Estimates, from a fitted model

This thesis concerns C2F7NaTe2, which has an ML-estimated shear modulus of 4.00 gigapascals.
Lab notebook, p. 12: C5Cl3F3N4S, ML-estimated ionization potential = 8.24 eV
Sb1.97P0.03Te3 / ML-estimated band gap / 0.29 electron volts
Parameter used for Al0.79In0.21As0.75Sb0.25 — ML-estimated fundamental gap: 1.75 electron volts